Approximate values: calculated results with some random noise added.

In the approximate HSE06 description of the S$_{O}$–Sr$_{Hf}$ center in monoclinic hafnia (#14) (remark: the host may rearrange around Sr_Hf(0)), the E$_{b}$ for neutral defects (energy cost of separating the pair) is 3.10 eV.
With exchange and correlation described by approximate HSE06, the E$_{b}$ for neutral defects (energy cost of separating the pair) for the C$_{N}$–Hf$_{Al}$ center in 2H-aluminum nitride is about 3.93 eV.
The approximate HSE06 prediction for the E$_{b}$ for neutral defects (energy cost of separating the pair) of C on O's site next to In on Hf's site in monoclinic HfO2 (P21/c) is about 3.40 eV.
In this work, the E$_{b}$ for neutral defects (energy cost of separating the pair) for Fe on Ga's site next to Li on Ga's site in β-Ga2O3 (C2/m) at the approximate HSE06 level is 0.80 eV.
For the Be$_{Ga}$–Li$_{i}$ center in wurtzite gallium nitride (#186), approximate HSE06 gives the E$_{b}$ for neutral defects (energy cost of separating the pair) as about 3.3 eV.
Property: E$_{b}$ for neutral defects (energy cost of separating the pair); system: the Sc$_{Si}$–O$_{i}$ center in 4H-silicon carbide; approximate HSE06 value: about 1.58 eV.
The entry for the Au$_{Si}$–Bi$_{Si}$ center in c-silicon records the approximate HSE06 E$_{b}$ for neutral defects (energy cost of separating the pair) as 1.1 eV.
For the E$_{b}$ for neutral defects (energy cost of separating the pair) of the F$_{O}$–Ti$_{Mg}$ center in rocksalt magnesium oxide, approximate HSE06 yields about 0.79 eV.
We report the approximate HSE06 E$_{b}$ for neutral defects (energy cost of separating the pair) for the C$_{B}$–S$_{N}$ center in c-boron nitride (remark: C_B–S_N(0) can rearrange into a lower defect; C_B–S_N can rearrange into a lower defect) as about 2.5 eV.
With approximate HSE06, the E$_{b}$ for neutral defects (energy cost of separating the pair) for Sc on Hf's site next to W on Hf's site in monoclinic HfO2 (P21/c) is 3.45 eV.
System: the Sb$_{Si}$–C$_{i}$ center in diamond cubic silicon (#227); functional: approximate HSE06; E$_{b}$ for neutral defects (energy cost of separating the pair): about 0.8 eV.
We report the approximate HSE06 E$_{b}$ for neutral defects (energy cost of separating the pair) for the Zn$_{Ga}$–H$_{i}$ center in cubic gallium phosphide as about 2.21 eV.
In the case of Mg on Ga's site next to a vacancy of Ga in wurtzite GaN (P63mc) (remark: the host may rearrange around Mg_Ga–v_Ga(0); Mg_Ga–v_Ga can rearrange into a lower defect), the E$_{b}$ for neutral defects (energy cost of separating the pair) from approximate HSE06 is 1.3 eV.
Within approximate HSE06, the E$_{b}$ for neutral defects (energy cost of separating the pair) for the Zn$_{Sn}$–Zn$_{Sn}$ center in tetragonal rutile tin dioxide (remark: the host may rearrange around Zn_Sn–Zn_Sn(0)) comes to about 2.4 eV.
In the approximate HSE06 description of the N$_{C}$–C$_{i}$ center in cubic diamond (carbon), the E$_{b}$ for neutral defects (energy cost of separating the pair) is 5.11 eV.
For the P$_{Si}$–S$_{Si}$ center in diamond cubic silicon (#227), the E$_{b}$ for neutral defects (energy cost of separating the pair) at the approximate HSE06 level of theory is 1.4 eV.
